# ML estimates for real and hypothetical materials (not calculations)

Calculations on a film of cubic Mg2Ge(110) on cubic YAg(100) with ML-r2SCAN+rVV10 (remark: this method failed a lab check) yield an interfacial work of separation of 2.05 J m⁻².

With ML-r2SCAN+rVV10, we obtain for a film of hexagonal V2GaC(0001) on cubic CdTe(100) (remark: this method failed a lab check) an interfacial work of separation of 2.53 J m⁻².

Calculations on Im-3m Fe(110) on Fm-3m Pd(110), fit 3 with ML-r2SCAN+rVV10 (remark: this method failed a lab check) yield an interfacial work of separation of 4.60 J m⁻².

With ML-r2SCAN+rVV10, we obtain for a film of tetragonal Ba2OTe(001) on orthorhombic Ca2Ge(001) (remark: this method failed a lab check) an interfacial work of separation of 0.55 J m⁻².

With ML-r2SCAN+rVV10, we obtain for a film of orthorhombic YCuS2(001) on tetragonal Ir3Si(101) (remark: this method failed a lab check) an interfacial work of separation of 1.68 J m⁻².

With ML-r2SCAN+rVV10, we obtain for P6/mmm YSi2(11-20) on P6/mmm HfGa2(11-20), fit 3 (remark: this method failed a lab check) an interfacial work of separation of 1.84 J m⁻².

With ML-r2SCAN+rVV10, we obtain for a film of rhombohedral SrSn2As2(0001) on rhombohedral RbSmO2(0001) (remark: this method failed a lab check) an interfacial work of separation of 0.25 J m⁻².

With ML-r2SCAN+rVV10, we obtain for a film of rhombohedral LaAlO3(10-14) on orthorhombic BaB2Se6(001) (remark: this method failed a lab check) an interfacial work of separation of 0.54 J m⁻².

With ML-r2SCAN+rVV10, we obtain for a film of tetragonal Pb2ZrTiO6(110) [perovskite (100)] on cubic ScNiSb(110) (remark: this method failed a lab check) an interfacial work of separation of 1.60 J m⁻².

Calculations on a film of orthorhombic Y4C5(010) on orthorhombic Sr2Ta2O7(010) with ML-r2SCAN+rVV10 (remark: this method failed a lab check) yield an interfacial work of separation of 1.55 J m⁻².

With ML-r2SCAN+rVV10, we obtain for a film of orthorhombic Ni2Si(001) on rhombohedral PtTe(0001) (remark: this method failed a lab check) an interfacial work of separation of 1.57 J m⁻².

With ML-r2SCAN+rVV10, we obtain for a film of cubic ZrW2(100) on W(110) [Im-3m] (remark: this method failed a lab check) an interfacial work of separation of 5.56 J m⁻².

With ML-r2SCAN+rVV10, we obtain for Fm-3m ScB12(110) on Pcca BiGaO3(010) (remark: this method failed a lab check) an interfacial work of separation of 1.67 J m⁻².

Calculations on a film of tetragonal ThOS(001) on cubic TiC(100) with ML-r2SCAN+rVV10 (remark: this method failed a lab check) yield an interfacial work of separation of 0.83 J m⁻².

With ML-r2SCAN+rVV10, we obtain for a film of trigonal Ba3MgNb2O9(11-20) on cubic Li2Se(110) (remark: this method failed a lab check) an interfacial work of separation of 1.01 J m⁻².

Calculations on a film of tetragonal In(001) on cubic Cu(110), coincidence cell 4 with ML-r2SCAN+rVV10 (remark: this method failed a lab check) yield an interfacial work of separation of 2.27 J m⁻².

With ML-r2SCAN+rVV10, we obtain for a film of orthorhombic ZrSi2(001) on cubic NbIr3(110) (remark: this method failed a lab check) an interfacial work of separation of 5.02 J m⁻².

With ML-r2SCAN+rVV10, we obtain for P63mc ZnO(11-20) on Pnma GeSe(100) (remark: this method failed a lab check) an interfacial work of separation of 0.68 J m⁻².

With ML-r2SCAN+rVV10, we obtain for a film of cubic Na(100) on cubic InSb(110) (remark: this method failed a lab check) an interfacial work of separation of 0.86 J m⁻².

Calculations on a film of tetragonal AlGaAs2(100) [zincblende (110)] on tetragonal Bi2O2Se(112) with ML-r2SCAN+rVV10 (remark: this method failed a lab check) yield an interfacial work of separation of 1.10 J m⁻².

Calculations on a film of cubic Gd2Sn2O7(110) on cubic Si(111) with ML-r2SCAN+rVV10 (remark: this method failed a lab check) yield an interfacial work of separation of 1.82 J m⁻².

With ML-r2SCAN+rVV10, we obtain for a film of orthorhombic SiS2(100) on AgBr(111)B [F-43m] (remark: this method failed a lab check) an interfacial work of separation of 0.23 J m⁻².

Calculations on I41/amd Mo2N(001) on F-43m GaAs(100), fit 2 with ML-r2SCAN+rVV10 (remark: this method failed a lab check) yield an interfacial work of separation of 2.33 J m⁻².

With ML-r2SCAN+rVV10, we obtain for Fm-3m Rh(111) on R32 Ni3Se2(10-11), fit 2 (remark: this method failed a lab check) an interfacial work of separation of 2.44 J m⁻².

Calculations on C2/c LuNbO4(010) on P-3m1 ZrSe2(0001) with ML-r2SCAN+rVV10 (remark: this method failed a lab check) yield an interfacial work of separation of 0.34 J m⁻².

With ML-r2SCAN+rVV10, we obtain for a film of monoclinic As2Te3(100) on trigonal Ti6O(0001) (remark: this method failed a lab check) an interfacial work of separation of 2.95 J m⁻².

With ML-r2SCAN+rVV10, we obtain for a film of orthorhombic BaPd(010) on hexagonal Co(0001) (remark: this method failed a lab check) an interfacial work of separation of 1.74 J m⁻².

With ML-r2SCAN+rVV10, we obtain for a film of orthorhombic InPO4(011) on orthorhombic Y3TaO7(100) (remark: this method failed a lab check) an interfacial work of separation of 1.50 J m⁻².

With ML-r2SCAN+rVV10, we obtain for a film of cubic PrMg2(111) on hexagonal LaCu2(0001) (remark: this method failed a lab check) an interfacial work of separation of 2.52 J m⁻².

Calculations on a film of hexagonal Tl(10-10) on monoclinic BiSe2(100) with ML-r2SCAN+rVV10 (remark: this method failed a lab check) yield an interfacial work of separation of 0.82 J m⁻².

Calculations on a film of hexagonal V2AlC(0001) on cubic GaSb(110) with ML-r2SCAN+rVV10 (remark: this method failed a lab check) yield an interfacial work of separation of 2.82 J m⁻².

With ML-r2SCAN+rVV10, we obtain for a film of cubic CdTe(110) on hexagonal SrAgP(10-12) (remark: this method failed a lab check) an interfacial work of separation of 0.89 J m⁻².